Neural-network predictions.

When Sr2VS4 (P21/m) is calculated with ML-r2SCAN+rVV10, the elastic stiffness constant C12 is 26 GPa.